Predictions of a model fitted to DFT for possibly hypothetical materials (not simulated directly):

Formula, Space group, Case, Theory, Remark, Result
Gd₂Si₂O₇, #14, -, ML-r2SCAN and HSE06, -, ε(0) 11.2
a-Fe₀.₉Ge₀.₁O₁.₅₅ in contact with GaN, -, -, ML-r2SCAN with hybrid band edges, a learned potential made the glass; this method failed a lab check, CBM of Fe₀.₉Ge₀.₁O₁.₅₅ relative to GaN 1.06 eV
HfFe₄₅B₂As₇Pt₇, #156, -, ML-DFT-r2SCAN, -, bulk modulus B 160 GPa
NaMg₂F₆, #102, calculated at 300 K, ML-r2SCAN+U, -, lattice thermal conductivity without isotope scattering 4.0 W m-1 K-1
YH₂IO₆, #14, -, ML-DFT-r2SCAN, -, valence-band hole effective mass 6.6 mₑ
La2Nb3Si4, Pnma, -, ML-DFT (LDA), -, formation energy from the elements -0.73 eV/atom
Cu₂Si₄Tc₃Ir₁₂, #74, -, ML-DFT-r2SCAN, -, predicted bandgap 0.00 eV
Sc₂V₂O₇, #227, (111) face, ML-RPBE, -, oxygen adsorption energy calculated with the RPBE functional 0.23 eV
Y₃Co, #62, (010) face, an ML model of the study of adsorption in HSE06+D4 (starting from r2SCAN's structures), -, N adsorption energy (HSE06+D4) -2.72 eV
La3Ni on amorphous Al2O3, -, -, ML-DFT-r2SCAN, a learned potential made the glass, unrelaxed work of adhesion 3.12 J m⁻²
GdMn₄Al₈, #139, (105) face, ML-DFT-r2SCAN, -, work function 4.07 eV
a-SiO₂/tellurium oxide/a-HfO₂ heterostructure with an interlayer cation sheet density of 10.9×10¹⁴ cm⁻², -, -, ML-DFT-r2SCAN, a learned potential made the glass; this method failed a lab check; the HfO2 is largely crystalline, Vt shift -0.913 V
Te–Se glass (17 at.% Te and 83 at.% Se), -, -, ML-r2SCAN+rVV10, a learned potential made the glass, density ρ 4.54 g/cc
In0.3125Ga0.6875As0.25Sb0.75/In0.875Ga0.125As0.875Sb0.125 on Hg0.5Cd0.5S(001), -, -, ML-HSE06 + spin-orbit coupling, this method failed a lab check, CBM of In₀.₈₇₅Ga₀.₁₂₅As₀.₈₇₅Sb₀.₁₂₅ relative to In₀.₃₁₂₅Ga₀.₆₈₇₅As₀.₂₅Sb₀.₇₅ -0.63 eV
RbTlMo₂O₈, #164, "pair of Tl_Rb and Rb_Tl antisite defects, charge: 0", ML-DFT-r2SCAN, -, formation energy of a close antisite pair 2.96 eV
TlPO₃, #157, -, ML-DFT-r2SCAN, -, ε(0) 13.5
"AlSiON glass (20.7 at.% Al, 16.9 at.% Si, 57.4 at.% O and 5 at.% N)", -, -, ML-DFT-r2SCAN, a learned potential made the glass, formation energy per atom (ΔEf) -2.84 eV/atom
CaZn₃Al, #107, -, ML-DFT-r2SCAN, -, bulk modulus B 62 GPa
Mn₂CuS₄, #11, -, ML-DFT-r2SCAN, -, modulus of elasticity in shear 26.0 GPa
C12H8ClNO5S, P-1, (1-10) surface, ML-r2SCAN+rVV10, -, VBM depth below vacuum 6.02 eV
Y5Mg5Sn8, R3m, "neutral Sn vacancy, Sn-rich", ML-DFT-r2SCAN, -, formation energy 0.70 eV
amorphous SiO2/HfO2 with an oxide layer of 75% Pr and 25% Li, -, -, ML-DFT-r2SCAN, a learned potential made the glass; this method failed a lab check; the HfO2 is largely crystalline, Vt shift -0.718 V
UOBr₃, #136, (100) face, ML-r2SCAN+rVV10, -, VBM depth below vacuum 7.04 eV
cubic K₂O(111) on tetragonal BaTiO₃(110), -, -, ML-r2SCAN+rVV10 with HSE06 band edges, -, VBM of K₂O relative to BaTiO₃ 2.55 eV